At the ML-r2SCAN and r2SCAN+rVV10 level, K$_2$CuP$_2$ (Cmcm, orthorhombic) shows a high-frequency dielectric constant ε$_∞$ of 5.97. At the ML-DFT (PBEsol) level, LuFe$_{10}$Ge$_2$ (Immm, orthorhombic) shows an intrinsic resistivity at 300 K of 41.1 μΩ-cm. According to ML-DFT (r2SCAN), the (22$\bar{1}$) facet of ScV$_9$N$_9$ (Cm, monoclinic) has an E$_{surf}$ of 1.94 J m⁻². At the ML-hybrid DFT (HSE06) level, Sr$_2$MgO$_3$Br (P4/nmm, tetragonal) shows a predicted electronic band gap of 0.22 eV. At the ML-DFT (r2SCAN) level, MoRe$_2$B$_6$ (P6$_3$/mmc, hexagonal) shows a predicted electronic band gap of 0.00 eV. According to ML-r2SCAN with HSE06 band edges, the ZrW$_2$/Si(110) metal-semiconductor junction (remark: this method failed a lab check) has a barrier height Φ$_{Bn}$ of 0.35 eV. According to ML-DFT (r2SCAN), TiTaFe4 (P-3m1) has a plasma energy of 3.04 eV. At the ML-r2SCAN on a learned potential's paths level, Sr interstitial migration in SrAl$_2$O$_6$ (P$\bar{3}$1m, trigonal) (ion charge: 2, path: the easiest) shows a migration barrier of 1.07 eV. According to ML-r2SCAN+rVV10, non-crystalline (SiO$_2$)$_{0.667}$(Al$_2$O$_3$)$_{0.247}$(B$_2$O$_3$)$_{0.087}$ (remark: a learned potential made the glass) has a density (d) of 2.38 g cm⁻³. According to ML-r2SCAN+rVV10 with HSE06 band edges, the Ag(111)/K-terminated KMgF$_3$(001) interface has a barrier height Φ$_{Bn}$ of 5.52 eV. According to ML-DFT (r2SCAN), the (111) facet of Pd$_6$Cd$_2$B (Fm$\bar{3}$m, cubic) has a workfunction of 4.73 eV. At the ML-r2SCAN+rVV10 level, non-crystalline (HfO$_2$)$_{0.623}$(ZrO$_2$)$_{0.284}$(La$_2$O$_3$)$_{0.093}$ (remark: a learned potential made the glass) shows a formation energy per atom of -3.74 eV/atom.